Surrogate-model predictions

* Ta2Se(001) covered by ZrTe(11-20): ML-estimated r²SCAN+rVV10 separation work 0.59 J/m2
* P-43m Cu3NbSe4(110) on Fm-3m Tl2PtCl6(110): ML-estimated r²SCAN+rVV10 separation work 0.41 J/m2
* Re(0001) on YAlO3(001) (orthorhombic perovskite structure): ML-estimated r²SCAN+rVV10 (remark: this method failed a lab check: a work of adhesion's change between two substrates) ideal work of separation (W_sep) 1.74 J/m2
* Mo3Ga(111) covered by PtTe(0001): ML-estimated r²SCAN+rVV10 separation work 2.49 J/m2